Surrogate-model predictions

| Crystal | Functional | Remark | Ideal work of separation [J/m²] |
|---|---|---|---|
| Fm-3m PtSn2(111) on R-3m CaGa2As2(10-14) | ML-estimated r²SCAN+rVV10 | this method failed a lab check: work of separation | 0.89 |
| orthorhombic CaTi2O4 (021)/β′-TaRu (111) interface | ML-estimated r²SCAN+rVV10 | - | 3.82 |
| Pm-3n Mo3Si(110) on Fm-3m Li2S(110) | ML-estimated r²SCAN+rVV10 | this method failed a lab check: work of separation | 1.71 |
| Mg (0001) on BaF2 (110) | ML-estimated r²SCAN+rVV10 | this method failed a lab check: a work of adhesion's change between two substrates | 0.35 |